Values estimated by a neural network for materials that may not exist:

ML-DFT-r2SCAN run on Y3Au2 on top of AlAs(001) finished: interface energy E_int = -0.76 J/m^2
ML-DFT-r2SCAN run on Pt2Te3 on top of SiGe(110) finished: interface energy E_int = 0.31 J/m^2
ML-DFT-r2SCAN run on PtSn2 on top of AlSb(001) finished: interface energy E_int = 0.40 J/m^2
ML-DFT-r2SCAN run on Gd5Si3 on top of Ge(100) finished: interface energy E_int = -0.62 J/m^2
ML-DFT-r2SCAN run on Pt5Ga3 on top of AlGaN2(10-10) finished: interface energy E_int = 1.32 J/m^2
ML-DFT-r2SCAN run on PtSn4 on top of diamond(111) finished: interface energy E_int = 3.59 J/m^2
ML-DFT-r2SCAN run on Pt2Ge on top of CdSe(10-10) finished: interface energy E_int = 0.81 J/m^2
ML-DFT-r2SCAN run on MoNi4 on top of Ge(110) finished: interface energy E_int = 0.39 J/m^2
ML-DFT-r2SCAN run on NbN on top of CdSe(0001) finished: interface energy E_int = 0.08 J/m^2
ML-DFT-r2SCAN run on CuGa2 on top of SiGe(110) finished: interface energy E_int = 0.76 J/m^2
ML-DFT-r2SCAN run on LaS on top of ZnO(10-10) finished: interface energy E_int = -1.65 J/m^2
ML-DFT-r2SCAN run on HfZn2 on AlN(0001) finished: interface energy E_int = 1.21 J/m^2
ML-DFT-r2SCAN run on HfSi on top of GaN(000-1) finished: interface energy E_int = 0.47 J/m^2
ML-DFT-r2SCAN run on HfPt3 on top of Cd2SeTe(001) finished: interface energy E_int = 1.23 J/m^2
ML-DFT-r2SCAN run on PdSi on top of ZnO(000-1) finished: interface energy E_int = -0.39 J/m^2
ML-DFT-r2SCAN run on Ti3SiC2 on top of CdTe(110) finished: interface energy E_int = -0.59 J/m^2